formula, symmetry, theory, remark, d(log moment)/d(log volume)
Ti3VReNiO, I41md, ML-DFT (r2SCAN), -, 6.79
TlCoAs, Pnma, ML-DFT (r2SCAN), -, 2.61
BaCo(CO₃)₂, P1̄, ML-r2SCAN+U, -, 0.02
CuMg6ZnO8, P4/mmm, ML-r2SCAN+U, -, 0.12
Mo2Hf3Si3, Ibam, ML-DFT (r2SCAN), -, 4.83
defect chalcopyrite CoGa₂S₄, -, ML-DFT (r2SCAN), -, 0.10
Sr₅Mn₁₀Sb₆As₄, P3̄m1, ML-r2SCAN+rVV10, -, 0.32
V₂Cu₃Si, R3̄m, ML-DFT (r2SCAN), -, 1.69
TbMn₂Co₂Si₃, Cmce, ML-DFT (r2SCAN), 4f moments left out, 1.42
CuSc₂Te₃O₈, R3m, ML-r2SCAN+U, -, 0.14
Mn₃Cd₃Ga₁₂Se₁₆O₈, C2, ML-r2SCAN+rVV10, -, 0.05
Ba₄InCu₃Ir, C2/m, ML-DFT (r2SCAN), -, -0.16
Sc₅Zn₂FeRh₄, Cmcm, ML-DFT (r2SCAN), -, 1.36
Mg₂CoPtSb₂, Pnma, ML-DFT (r2SCAN), -, 2.46
CoAsF, Pc, ML-r2SCAN+rVV10, -, 0.92
Gd₂Ge₂O₇, P4₁2₁2, ML-DFT (r2SCAN), -, 0.00
Ca3Mn4Ni4As6P2, I-4m2, ML-DFT (r2SCAN), -, 0.72
Ba₃Sr₃CuIn₂, P6̄2m, ML-DFT (r2SCAN), -, 0.84
Ni2IrPt, P4/mmm, ML-DFT (r2SCAN), -, 3.17
Nb4Co4SiCO4, F-43m, ML-DFT (r2SCAN), -, 2.52
ScRh4Mn, F-43m, ML-DFT (r2SCAN), -, 0.53
Ba₂CaCu₄O₈, Cmmm, ML-DFT (r2SCAN), -, 0.45
Ni₂Rh₂O₅, Pba2, ML-r2SCAN+U, -, 0.29
FeSb3O6, Ia-3, ML-r2SCAN+U, -, 0.04